Crystal, Functional, Remark, n-type SBH [eV]
zirconium ditelluride/1L bismuth selenide contact, ML-r2SCAN+rVV10 with HSE06 band edges, this method failed a lab check, -0.4
zirconium (0001)/1L MoSSe (S side down) contact, ML-r2SCAN+rVV10 with HSE06 band edges, this method failed a lab check, 0.7